Properties predicted by machine learning for materials that may not exist

Compound & Functional & Remark & Interfacial work of separation [J/m^2] \\
\hline
2L-InSeI & ML-r2SCAN+rVV10 & this method failed a lab check & 0.20 \\
2L-Ta$_2$HgS$_6$ & ML-r2SCAN+rVV10 & this method failed a lab check & 0.31 \\
bilayer CdAs2O4 & ML-r2SCAN+rVV10 & this method failed a lab check & 0.34 \\
2L-AlSiSe$_3$ & ML-r2SCAN+rVV10 & this method failed a lab check & 0.25 \\